Estimates, from a fitted model

For each compound: ML-estimated energy gap [eV]; ML-estimated static relative permittivity; ML-estimated enthalpy of formation from the elements [eV atom⁻¹]; ML-estimated bulk modulus [GPa]
ZnS0.95Se0.05 | 3.5, 8.5, -1.0, 76
Hg2LaGaTe5 | 0.9, 19.6, -0.70, 33
AsCoCsO4 | 3.3, 7.2, -1.7, 39
Gd1.8Sc0.2S3 | 2.2, 20.7, -2.3, 80
Ga0.79In0.21N | 2.6, 10.5, -0.57, 180
Rb0.15K4.85AuI2O2 | 2.7, 7.6, -1.4, 22
C2/m Sr3BiSe3F3 | 1.4, 22.7, -2.6, 52
FeNaSe2 | 0.8, 12.6, -0.73, 27
Ga0.9Sb1.1Te0.15 | 0.61, 18.4, -0.22, 53
H16PtC4S4N8Cl2 | 2.8, 4.71, -0.17, 14
Gd3SiAgS7 | 2.6, 15.4, -1.7, 72
Sr2B5BrO9 | 6.2, 7.6, -2.9, 70
Tl6Cu(MoO5)2 | 2.2, 15.6, -1.3, 34
P-3c1 Co4Nb1.5Ir0.5O9 | 2.0, 18.5, -1.8, 170
K2Cd3Cl8 | 4.9, 8.1, -1.6, 19
Ibam Na2CoS2 | 1.9, 9.0, -1.0, 34